YPt4Au (F-43m, no. 216) was studied in ML-DFT (r2SCAN), where its estimated band gap equals 0.0 eV. the (1 1 6) Ta2Ir5Si surface (P-4m2, no. 115) was studied in ML-DFT (r2SCAN), where its surface energy equals 2.3 J/m2. Within ML-DFT (r2SCAN), PtNiSi (Pnma) is found to have a phonon-limited resistivity at 300 K of 19 μΩ cm. A neutral Al vacancy (VAl) in AgMg2AlSe4 (I-42m, no. 121) (Al-rich regime) was studied in ML-DFT (r2SCAN), where its defect formation energy equals 5.5 eV. A neutral Ti vacancy (VTi) in TiNbO2 (P4/mmm, no. 123) (Ti-rich regime) was studied in ML-DFT (r2SCAN), where its defect formation energy equals 1.3 eV. Within ML-DFT (r2SCAN), the (0 1 0) AlIn3Co4B4 surface (P21/c, no. 14) is found to have a surface energy of 0.9 J/m2. the (1 0 -4) Al2ZrO5 surface (P-1, no. 2) (from the bulk band edges) was studied in ML-DFT (r2SCAN), where its ionization energy equals 7.4 eV. Ni12InSb3 (P4/mmm, no. 123) was studied in ML-DFT (r2SCAN), where its estimated band gap equals 0.0 eV. Interstitial Cu in InGaO3 (P63/mmc) was studied in ML-DD-RSH-CAM (remark: further charges may be stable), where its transition level above valence band (+1/0) equals 4.6 eV. Within ML-DFT (r2SCAN), Na3Sc3ZrS8 (R-3m, no. 166) is found to have a mean lattice thermal conductivity with one isotope of each element at 300 K by the Boltzmann equation in r2SCAN of 2.9 W/(m K). a ScCl3(0001) [R-3]/ZnSiO3(010) [C2/c] stack was studied in ML-r²SCAN+rVV10 with HSE06 band edges, where its valence offset (film less substrate) equals -0.6 eV. Within ML-r²SCAN+rVV10 with HSE06 band edges, a CuGaS2(110) [I-42d]/CdTe(100) [F-43m] stack is found to have a valence offset (film less substrate) of -0.3 eV. Within ML-DFT (r2SCAN), the (1 1 0) Zn3MgSe4 surface (P-43m, no. 215) is found to have a surface energy of 0.5 J/m2. Within ML-r²SCAN+rVV10, amorphous titanium tantalum oxide (Ti0.6Ta0.4O2.2) (remark: a learned potential made the glass) is found to have a formation energy of -3.2 eV/atom. Within ML-DFT (r2SCAN), CaHf4(PO4)6 (R-3, no. 148) is found to have a hole mass of 15 m_e. a SrZn2As2(0001) [P-3m1]/Ga2O3(100) [C2/m] stack was studied in ML-r²SCAN+rVV10 with HSE06 band edges, where its valence offset (film less substrate) equals 3.6 eV.